Output of a DFT surrogate for real and hypothetical materials:

Calculations on v_Au in La3Au3Sb4 (I-43d, cubic) with ML-r²SCAN with HSE06 band edges (remark: further charges may be stable) yield a transition level ε(0/-) measured down from the CBM of 0.90 eV.
Calculations on Ag vacancy in AgGe2AsS2 (I-4m2) with ML-hybrid DFT (HSE06) (remark: further charges may be stable) yield a transition level ε(0/-) measured down from the CBM of 0.80 eV.
Calculations on Mg_Al in aluminum tantalate (C2/m, monoclinic) with ML-r²SCAN with HSE06 band edges (remark: further charges may be stable) yield a transition level ε(0/-) measured down from the CBM of 4.79 eV.
With ML-r²SCAN with HSE06 band edges, we obtain for v_Dy in DyZnPO (R-3m, rhombohedral) (remark: further charges may be stable; 4f levels left out) a transition level ε(0/-) measured down from the CBM of 2.07 eV.